monoclinic Hf1 O12 Sn3 Th2 [C2/c], at 300 kelvin by ML-r2SCAN -> isotopically pure lattice thermal conductivity 6.3 W/(m K)
tetragonal La1 Li2 Na2 Zn18 Zr1 [P4/mmm] by ML-r2SCAN -> plasma frequency 4.30 eV
glassy Si26.2Ge11.1Zr2.4O21.7N38.6 by ML-r2SCAN (remark: a learned potential made the glass) -> static dielectric constant 8.7
glassy GeSbSeS (atomic ratio Ge:Sb:Se:S = 16:33:5:46) by ML-r²SCAN+D3 (remark: a learned potential made the glass) -> predicted gap without tail states 1.53 eV